Estimated by a model fitted to DFT

| Formula | Space group | Case | Functional | Remark | Location of ε(0/-1) above the valence band edge [eV] |
|---|---|---|---|---|---|
| o-HfO2 | Pca21 | B replacing a Hf atom paired with a vacant O site | ML-estimated HSE06 | shallow levels aren't counted | 4.4 |